Estimates from a network trained on simulations for possibly hypothetical materials

| Compound | Symmetry | Case | Theory | Ionization potential (IP) [eV] |
|---|---|---|---|---|
| Ag₂In₂GeS₆(110) slab | Cc | - | ML-DFT (r2SCAN) | 5.99 |
| Tl₃BrCl₂O₈F₄(010) slab | P1 | - | ML-r2SCAN+rVV10 | 7.48 |
| BaAgPuS3 | Cmcm | (131) surface | ML-r2SCAN+rVV10 | 4.00 |
| Ag₆Se₂S(111̄) slab | C2/c | - | ML-DFT (r2SCAN) | 5.51 |
| calcium tin hafnium oxide Ca₄SnHfO₈ | F4̄3m | (100) slab | ML-DFT (r2SCAN) | 4.92 |
| cadmium beryllium selenide Cd₃BeSe₄ | P4̄3m | (210) slab | ML-DFT (r2SCAN) | 5.73 |
| Cs₂KClF₂(210) slab | P4/m | - | ML-DFT (r2SCAN) | 5.37 |
| FrBrCl(111) slab | I4/mmm | - | ML-r2SCAN+rVV10 | 5.95 |
| YBO3 | Pbcn | (100) surface | ML-r2SCAN+rVV10 | 6.49 |
| barium zinc chloride BaZn₂Cl₆ | C2/c | (110) slab | ML-r2SCAN+rVV10 | 7.70 |
| Cs2WSe2S2 | Pnma | (201) surface | ML-r2SCAN+rVV10 | 4.99 |
| lithium calcium oxide Li₂CaO₂ | P3̄m1 | (011̄3) slab | ML-r2SCAN+rVV10 | 4.20 |
| NaCdPaO4 | Cmcm | (010) surface | ML-r2SCAN+U | 5.73 |
| AgCrF6 | P42/mcm | (211) surface | ML-r2SCAN+U+rVV10 | 8.59 |
| K₂Ni₅Al₂O₆(AsO₄)₂(001) slab | P1̄ | - | ML-r2SCAN+U+rVV10 | 3.58 |
| Cd₂TeI₂(0001) slab | R3̄m | - | ML-r2SCAN+rVV10 | 5.98 |